Note: every value here is a machine-learned estimate of the named method's result; none was calculated or measured. Some random noise has been added.

Here the interface segregation energy for Se occupying one Si site at the junction of Fe3Si and SiGe(110) (remark: an idealized interface) is given by surrogate r2SCAN as about -2.2 eV.
Method: surrogate r2SCAN; property: interfacial dopant segregation energy; structure: an interstitial Li atom at the interface of YZn (relaxed from COD 1541248) on Si(110) (remark: an idealized interface); value: -0.5 eV.
Property: work of separation (relaxed, with the impurity staying on whichever surface gives the lower energy); system: the Sn(100)-on-rock salt-type HfN(001) interface carrying an amount of F equivalent to 0.58 ML (remark: this method has passed no lab check, and failed one on pairs that react); surrogate r2SCAN+rVV10 value: about 0.5 J/m2.
Surrogate HSE06 puts the pairing energy (isolated neutral defects minus neutral pair, positive if bound) for the Ag_i defect adjacent to the Nb_i defect in bulk hexagonal BN at 1.5 eV.
Surrogate HSE06 | Si containing an extra Hf atom between lattice sites attached to a complex of one vacancy and one Zn on adjoining lattice sites | interstitial binding energy (relative to the existing neutral cluster and a distant neutral interstitial, positive if bound) | 3.2 eV
The segregation energy (energy change on moving the dopant from inside the semiconductor to its most stable interface site) obtained with surrogate r2SCAN for an interface between Au3Cu and Si(001) containing the Cr interstitial (remark: an idealized interface) is -1.2 eV.
With the surrogate r2SCAN functional, the best-site segregation energy for the Ga-on-Ge substitution at the junction of ScRu and Ge(001) (remark: an idealized interface) works out to -0.6 eV.
Surrogate HSE06 total complex binding energy (summed formation energies of the neutral constituents minus that of the neutral cluster) for the vacancy-dopant cluster BBi2V in Si: 4.7 eV.
What does surrogate HSE06 give for the defect-pair binding energy (all species neutral, positive for attraction) of the first-neighbour pair formed by one vanadium atom in an interstitial position and one Si atom in place of a host O atom in CeO2 (Fm-3m)? 1.29 eV.
Surrogate HSE06 puts the binding energy (drop in energy from two distant neutral defects to one neutral pair) for substitutional As on the O site in the first coordination shell of one Ag atom in an interstitial position in α-Al2O3 at about 5.3 eV.
Surrogate HSE06 defect binding energy (pair and separate parts all uncharged, positive means bound) for a defect pair in SiGe (F-43m) with a single Cr atom replacing Ge next to Au at an interstitial site: 1.3 eV.
For the pairing energy (isolated neutral defects minus neutral pair, positive if bound) for a single Pt atom replacing Ge as a nearest neighbour of the Sr_Ge substitutional defect in SiGe, ordered as zinc blende (the real alloy is random), the surrogate HSE06 value is 0.89 eV.
With the surrogate HSE06 functional, the trapping energy (energy released when the neutral cluster binds one more neutral interstitial) for N at an interstitial site bound to the Sb4V cluster in Si (Fd-3m) works out to about 0.78 eV.
The short answer is that the surrogate r2SCAN dopant segregation energy (best interface site relative to the semiconductor interior, negative if the interface is preferred) for one Co atom in an interstitial position at the interface of Sc3Si5 on Si(001) (remark: an idealized interface) is about -2.7 eV.
Q: What is the surrogate HSE06 defect-pair binding energy for Pt substituting for Ge in the first coordination shell of the Ag interstitial in SiGe, ordered as zinc blende (the real alloy is random) (remark: all defects neutral)? A: 1.4 eV.
